Output of a DFT surrogate for possibly hypothetical materials:

[ML-r2SCAN+rVV10] amorphous Zr77P23 oxide (remark: a learned potential made the glass): material density = 4.71 g cm⁻³
[ML-r2SCAN+rVV10] amorphous (Al2O3)0.5(Ta2O5)0.3(Na2O)0.2 (remark: a learned potential made the glass): material density = 4.92 g cm⁻³
[ML-r2SCAN+rVV10] amorphous Sb12P16Se72 (remark: a learned potential made the glass): material density = 4.32 g cm⁻³
[ML-r2SCAN+rVV10] amorphous Hf oxynitride with 64% N (remark: a learned potential made the glass): material density = 10.24 g cm⁻³
[ML-r2SCAN+rVV10] amorphous Si69B31 oxynitride with 41% N (remark: a learned potential made the glass): material density = 2.38 g cm⁻³
[ML-r2SCAN+rVV10] amorphous Ta10Ca6Se84 (remark: a learned potential made the glass): material density = 4.67 g cm⁻³
[ML-r2SCAN+rVV10] amorphous Si59Lu41 oxynitride with 48% N (remark: a learned potential made the glass): material density = 5.73 g cm⁻³
[ML-r2SCAN+rVV10] amorphous (ZrO2)0.824(La2O3)0.118(Ta2O5)0.059 (remark: a learned potential made the glass): material density = 5.98 g cm⁻³
[ML-r2SCAN+rVV10] amorphous La0.66B0.34O1.147N0.235 (remark: a learned potential made the glass): material density = 5.51 g cm⁻³
[ML-r2SCAN+rVV10] amorphous Zr63Ca37 oxide (remark: a learned potential made the glass): material density = 4.58 g cm⁻³
[ML-r2SCAN+rVV10] amorphous (Al2O3)0.282(SnO2)0.436(ZnO)0.282 (remark: a learned potential made the glass): material density = 5.07 g cm⁻³
[ML-r2SCAN+rVV10] amorphous Ge9S84Te7 (remark: a learned potential made the glass): material density = 2.52 g cm⁻³